All results below come from a machine-learned surrogate that estimates what the named method would give; none is a calculation or measurement. Some random noise has been added.

Within ML-HSE06, the pair dissociation energy (energy needed to split the neutral pair into isolated neutral defects) for a pair of adjacent defects in SiGe, ordered as zinc blende (the real alloy is random) comprising Ta on the Ge sublattice and Sr on the Si sublattice comes to about 2.93 eV.
Evaluating the sequential binding energy (energy with which the preformed neutral cluster holds one further neutral interstitial) for an interstitial Pt atom added to a vacant site bordered by one Be in substitutional positions in Si (Fd-3m) with ML-HSE06 gives 4.85 eV.
ML-HSE06 | the nearest-neighbour pair of the C-on-Si substitution and the Cr_Ge substitutional defect in SiGe (remark: all defects neutral) | pairwise binding energy | 0.89 eV
With ML-HSE06, the complex binding energy (sum of the two neutral formation energies minus that of the neutral pair) for a defect pair in silicon with Ni at a site normally held by Si next to an interstitial B atom is about 4.2 eV.
Within the ML-HSE06 approximation, the binding energy (cost of moving the two defects far apart, all species neutral) for the nearest-neighbour configuration of Ga substituting for Ge and an interstitial B atom in SiGe takes the value about 1.4 eV.
We report the ML-HSE06 pairwise binding energy for the first-neighbour pair formed by C occupying one Si site and substitutional Cd on the Si site in Si (Fd-3m) (remark: all defects neutral) as 1.04 eV.
Q: What is the ML-HSE06 capture energy (drop in energy on adding one neutral interstitial to the neutral cluster) for a single W interstitial held at a complex of one vacancy and one Mg on adjoining lattice sites in silicon? A: 2.4 eV.
The ML-HSE06 number for the pair stabilization energy (energy saved by combining two neutral defects into a neutral complex) of the first-neighbour pair formed by Y occupying one Ge site and N at an interstitial site in Ge (Fd-3m) is 2.00 eV.
